Calculated results with some random noise added

Compound	Symmetry	Case	Method	Remark	Result
GaN (gallium nitride)	-	magnesium-germanium pair (Mg_Ga–Ge_Ga)	approximate HSE06 hybrid DFT	-	pairing energy (positive means attraction) for neutral pair from neutral constituents 3.95 eV
GaAs (gallium arsenide)	-	tellurium-magnesium pair (Te_As–Mg_Ga)	approximate HSE06 hybrid DFT	-	pairing energy (positive means attraction) for E_F at the CBM 0.48 eV
hexagonal lanthanum oxide	-	hydrogen-hafnium pair (Hᵢ–Hf_La)	approximate HSE06 hybrid DFT	a level of Hf_La–H_i(-2) may be missing	pairing energy (positive means attraction) for Hf_La⁻ + Hᵢ⁻ → (Hf_La–Hᵢ)²⁻ -0.31 eV
monoclinic zirconia	P2₁/c	titanium-carbon pair (Ti_Zr–C_O)	approximate HSE06 hybrid DFT	-	pairing energy (positive means attraction) for C_O²⁺ + Ti_Zr⁰ → (C_O–Ti_Zr)²⁺ 1.18 eV